Estimates for ideal, clean interfaces

Within ML-predicted r2SCAN+rVV10, Fm-3m Pd(110) on Pnma Pt2Ge3(201) is found to have a W_sep of 3.86 J/m^2.
Within ML-predicted r2SCAN+rVV10, cubic GeTe (110) covered by trigonal SiO2 (10-11) is found to have a W_sep of 1.25 J/m^2.
Within ML-predicted r2SCAN+rVV10, Cmcm CaSO4(001) on I41/amd ZrSiO4(100) is found to have a W_sep of 0.5 J/m^2.
BaHCl (001) covered by AlO2H (100) was studied in ML-predicted r2SCAN+rVV10, where its W_sep equals 0.54 J/m^2.
Within ML-predicted r2SCAN+rVV10, Im-3m Na(111) on R3m BaTiO3(11-20) (remark: this method failed a lab check: work of separation) is found to have a W_sep of 0.83 J/m^2.
V2AlC (10-10) covered by NbPd3 (001) was studied in ML-predicted r2SCAN+rVV10, where its W_sep equals 3.34 J/m^2.
NdMg2 (111) covered by Nb3Au (111) was studied in ML-predicted r2SCAN+rVV10, where its W_sep equals 2.85 J/m^2.
Within ML-predicted r2SCAN+rVV10, Rh (001) on a ZnO (11−20) (wurtzite structure) substrate (remark: this method failed a lab check: a work of adhesion's change between two substrates) is found to have a W_sep of 1.84 J/m^2.